MgGeP [#164], (10-11)-oriented surface; ML-RPBE; RPBE adsorption energy of H: -0.22 eV
Ni3P (110)/Cu2ZnSiTe4 (001); ML-r²SCAN+rVV10 with HSE06 band edges (remark: this method failed a lab check); Ec − EF at the interface: 0.40 eV